Surrogate-model predictions for known or invented materials.

According to ML-r2SCAN, PtAl2 on top of 6H-SiC(0001) has a specific interfacial energy of 1.9 J m-2. According to ML-r2SCAN, Pt3Si on top of SiGe(110) has a specific interfacial energy of -0.3 J m-2. At the ML-r2SCAN level, CaAu5 on top of AlGaSb2(001) shows a specific interfacial energy of 0.0 J m-2. At the ML-r2SCAN level, NbB on top of GaN(0001) shows a specific interfacial energy of 1.6 J m-2. At the ML-r2SCAN level, LaZn4 on top of AlGaAs2(001) shows a specific interfacial energy of -0.2 J m-2. At the ML-r2SCAN level, LaCu2 on top of InGaAs2(001) shows a specific interfacial energy of -1.4 J m-2. At the ML-r2SCAN level, YRh on InGaP2(001) shows a specific interfacial energy of -0.7 J m-2. At the ML-r2SCAN level, CuS2 on top of GaP(110) shows a specific interfacial energy of 0.1 J m-2. According to ML-r2SCAN, ScPd3 on top of Ge(110) has a specific interfacial energy of 0.2 J m-2. At the ML-r2SCAN level, WNi4 on Si(110), with segregated P shows a specific interfacial energy of -0.5 J m-2. According to ML-r2SCAN, BeCo on top of Si(001), with Bi segregation has a specific interfacial energy of 0.3 J m-2. According to ML-r2SCAN, AuIn2 on top of 4H-SiC(000-1) has a specific interfacial energy of 1.9 J m-2.